Machine-learning estimates, not calculations

{"compound": "β-gallia", "space_group": "C2/m", "system": "Ti-for-Ga substitution adjacent to a Ti-for-Ga substitution", "method": "estimated HSE06", "association energy (positive = bound) for EF at midgap [eV]": -0.31}
{"compound": "baddeleyite-type hafnium dioxide", "system": "Li at an interstitial site adjacent to a W-for-Hf substitution", "method": "ML-predicted HSE06", "association energy (positive = bound) for W(Hf)^-1 + Li(i)^+1 → (W(Hf)–Li(i))^0 [eV]": 0.55}
{"compound": "θ-aluminium oxide", "space_group": "C2/m", "system": "Cu at an interstitial site adjacent to a Nb-for-Al substitution", "method": "estimated HSE06", "association energy (positive = bound) for Nb(Al)^+1 + Cu(i)^+1 → (Nb(Al)–Cu(i))^+2 [eV]": -0.13}
{"compound": "4H-carborundum", "system": "Mg-for-Si substitution adjacent to an Ag-for-Si substitution", "method": "estimated HSE06", "association energy (positive = bound) for Ag(Si)^0 + Mg(Si)^+1 → (Ag(Si)–Mg(Si))^+1 [eV]": 0.32}
{"compound": "elemental silicon", "system": "vanadium at an interstitial site adjacent to substitutional Ga", "method": "estimated HSE06", "association energy (positive = bound) for EF at the VBM [eV]": 1.1}
{"compound": "gallium mononitride", "system": "Sn-for-Ga substitution adjacent to a F-for-N substitution", "method": "ML-predicted HSE06", "association energy (positive = bound) for F(N)^0 + Sn(Ga)^+1 → (F(N)–Sn(Ga))^+1 [eV]": 1.11}
{"compound": "zinc-blende Si0.5Ge0.5", "system": "Na at an interstitial site adjacent to K at an interstitial site, atomically ordered alloy", "method": "surrogate HSE06", "association energy (positive = bound) for neutral defects [eV]": 0.09}